Provenance: each value below was estimated by a machine-learned model emulating the named method, and none was calculated or measured. Some random noise has been added.

What does surrogate HSE06 give for the total cluster binding energy of a cluster of one P and two Zn substituted next to a vacancy in silicon (remark: all defects neutral)? 5.1 eV.
The surrogate r2SCAN result for the interface segregation energy (referenced to the dopant inside the semiconductor, negative if the best interface site attracts it) of Ga on the Si sublattice at the boundary between Si(111) and a film of NbGe2 (remark: an idealized interface) is about -1.2 eV.
The pair stabilization energy (energy saved by combining two neutral defects into a neutral complex) that surrogate HSE06 assigns to a complex of Al on the B sublattice and substitutional C on the As site at nearest-neighbour separation in zinc-blende BAs is 1.8 eV.
Here the pair dissociation energy (energy needed to split the neutral pair into isolated neutral defects) for a pair of adjacent defects in 3C-SiC comprising a single F interstitial and Re at a site normally held by Si is given by surrogate HSE06 as 1.9 eV.
